Estimates for ideal, clean interfaces

WP₂(010)/CoB(001) interface; estimated r²SCAN+rVV10; work of separation per unit area: 3.9 J/m2
Ni₂Si(100)/triclinic HfZrO₄(001) [baddeleyite (001)] interface; estimated r²SCAN+rVV10 (remark: this method failed a lab check: work of separation); work of separation per unit area: 1.8 J/m2
Ba₃W₂O₉(011̄2)/TiNiSn(110) interface; estimated r²SCAN+rVV10; work of separation per unit area: 1.2 J/m2
PdHg(110)/Hf(101̄1) interface; estimated r²SCAN+rVV10; work of separation per unit area: 3.2 J/m2
Pm-3m NbRh3(111) on I4/mmm NbPd3(112); estimated r²SCAN+rVV10; work of separation per unit area: 5 J/m2
hexagonal La(0001)/RbHoO₂(101̄1) interface; estimated r²SCAN+rVV10 (remark: this method failed a lab check: work of separation); work of separation per unit area: 1.1 J/m2
PrB₆(111)/Li(111) interface; estimated r²SCAN+rVV10; work of separation per unit area: 1.6 J/m2
Pd₇Se₄(100)/tetragonal ZrO₂(001) interface; estimated r²SCAN+rVV10 (remark: this method failed a lab check: work of separation); work of separation per unit area: 1.1 J/m2
Zn(101̄0)/NdCd(110) interface; estimated r²SCAN+rVV10; work of separation per unit area: 1.9 J/m2
PtAl(111)/InN(0001)B interface; estimated r²SCAN+rVV10 (remark: this method failed a lab check: work of separation); work of separation per unit area: 3.6 J/m2
Ti₃AlC(110)/AuSn(101̄0) interface; estimated r²SCAN+rVV10; work of separation per unit area: 3.6 J/m2
GaPO₄(011̄2)–Rh(111) interface; estimated r²SCAN+rVV10 (remark: this method failed a lab check: a work of adhesion's change between two substrates); interface separation energy: 1.2 J/m2
SiTe₂(0001)/PbS(111) interface; estimated r²SCAN+rVV10 (remark: this method failed a lab check: work of separation); work of separation per unit area: 0.2 J/m2
Ti₂GaC(0001)/rhombohedral LaAlO₃(101̄1) interface; estimated r²SCAN+rVV10 (remark: this method failed a lab check: work of separation); work of separation per unit area: 2.3 J/m2
Pnma PdGe(011) on Pm-3m ErMg(100); estimated r²SCAN+rVV10; work of separation per unit area: 3.2 J/m2
CuMnAs(001)/Bi₂Ti₄O₁₁(100) interface; estimated r²SCAN+rVV10 (remark: this method failed a lab check: work of separation); work of separation per unit area: 0.8 J/m2
TaN-terminated Ta₂N(101̄1)–Cu₃Au(111) interface; estimated r²SCAN+rVV10 (remark: this method has passed no lab check, and failed one on pairs that react); interface separation energy: 2.5 J/m2
Fm-3m TbAs(100) on I-4 ZnIn2Te4(100); estimated r²SCAN+rVV10 (remark: this method failed a lab check: work of separation); work of separation per unit area: 0.3 J/m2
GaF₃(101̄4)/SiO₂(100) (P4₁2₁2) interface; estimated r²SCAN+rVV10; work of separation per unit area: 2.6 J/m2
PtSb(101̄0)/Ba₂ZnBi₂(110) interface; estimated r²SCAN+rVV10 (remark: this method failed a lab check: work of separation); work of separation per unit area: 0.8 J/m2
P6/mmm NbB2(11-20) on Fm-3m Pt(100); estimated r²SCAN+rVV10; work of separation per unit area: 5.1 J/m2
P63/mmc Ta2AlC(0001) on Cmce P(010); estimated r²SCAN+rVV10 (remark: this method failed a lab check: work of separation); work of separation per unit area: 3.1 J/m2
ErMg(110)/Ir₃Si(101) interface; estimated r²SCAN+rVV10; work of separation per unit area: 4.3 J/m2
PbS(111)/SrZn₂As₂(0001) interface; estimated r²SCAN+rVV10; work of separation per unit area: 0.6 J/m2